## CaNa₂NiF₆ [No. 14]
ML-DFT (r2SCAN) results
shear sound velocity: 3.10 km s⁻¹

## HfBeNbAlB₆ [No. 38]
ML-DFT (r2SCAN) results
shear sound velocity: 5.06 km s⁻¹

## Ti₁₂BeSb₂Ir [No. 200]
ML-DFT (r2SCAN) results
shear sound velocity: 2.82 km s⁻¹

## La₅TaMnSn₄Pt₂ [No. 107]
ML-DFT (r2SCAN) results
shear sound velocity: 1.98 km s⁻¹

## BaTl [Pm-3m]
ML-DFT (r2SCAN) results
shear sound velocity: 1.43 km s⁻¹

## La2Cu3Ga4Al [P-4m2]
ML-DFT (r2SCAN) results
shear sound velocity: 2.71 km s⁻¹

## BaGaAl [No. 187]
ML-DFT (r2SCAN) results
shear sound velocity: 2.57 km s⁻¹

## Ge₂RuGa₂ [No. 12]
ML-DFT (r2SCAN) results
shear sound velocity: 2.72 km s⁻¹